Within ML-r²SCAN+rVV10, amorphous B68La18Hf14 oxide (remark: a learned potential made the glass) is found to have a formation energy of -3.0 eV/atom.
amorphous Hf53Sn47 oxide was studied in ML-r²SCAN+rVV10 (remark: a learned potential made the glass), where its formation energy equals -2.8 eV/atom.
Within ML-r²SCAN+rVV10, amorphous Si50Y32B18 oxynitride with 30% N (remark: a learned potential made the glass) is found to have a formation energy of -2.6 eV/atom.
Within ML-r²SCAN+rVV10, a-GeSiOx (Ge:Si = 88:12) (remark: a learned potential made the glass) is found to have a formation energy of -1.9 eV/atom.
Bi₀.₅₇Ge₀.₂₉Ga₀.₁₄ amorphous alloy was studied in ML-r²SCAN+rVV10 (remark: a learned potential made the glass), where its formation energy equals 0.1 eV/atom.
amorphous zirconium hafnium lanthanum oxynitride (Zr₀.₅₅Hf₀.₂₂La₀.₂₃O₁.₄₄₂N₀.₂₉₅) was studied in ML-r²SCAN+rVV10 (remark: a learned potential made the glass), where its formation energy equals -3.3 eV/atom.
amorphous lanthanum aluminum strontium oxynitride (La₀.₅₇Al₀.₂₅Sr₀.₁₈O₁.₀₉₇N₀.₂₀₉) was studied in ML-r²SCAN+rVV10 (remark: a learned potential made the glass), where its formation energy equals -3.1 eV/atom.
Within ML-r²SCAN+rVV10, amorphous Ge15S26Se32Nb27 (remark: a learned potential made the glass) is found to have a formation energy of -0.6 eV/atom.
a-Ni₀.₅₆B₀.₂₆Si₀.₁₈ was studied in ML-r2SCAN (remark: a learned potential made the glass), where its formation energy equals -0.2 eV/atom.
Within ML-r²SCAN+rVV10, a-Si₀.₄₅Hf₀.₄₁Ba₀.₁₄O₁.₈₆ (remark: a learned potential made the glass) is found to have a formation energy of -3.3 eV/atom.
amorphous aluminum silicon oxynitride (Al₀.₈Si₀.₂O₁.₃₀₇N₀.₁₉₅) was studied in ML-r²SCAN+rVV10 (remark: a learned potential made the glass), where its formation energy equals -2.9 eV/atom.
amorphous Ge49Ca42As9 was studied in ML-r²SCAN+rVV10 (remark: a learned potential made the glass), where its formation energy equals -0.5 eV/atom.
Within ML-r²SCAN+rVV10, a-Se₀.₆₇Sb₀.₁₆Si₀.₁₃P₀.₀₄ (remark: a learned potential made the glass) is found to have a formation energy of -0.2 eV/atom.
Within ML-r²SCAN+rVV10, amorphous Si60Al30Mg10 oxide (remark: a learned potential made the glass) is found to have a formation energy of -3.0 eV/atom.
Within ML-r²SCAN+rVV10, amorphous Si73H23O4 at 1.886 g/cm³ (remark: a learned potential made the glass) is found to have a formation energy of 0.0 eV/atom.
a-Li₀.₅₇Nb₀.₄₃O₁.₃₆ was studied in ML-r²SCAN+rVV10 (remark: a learned potential made the glass), where its formation energy equals -2.7 eV/atom.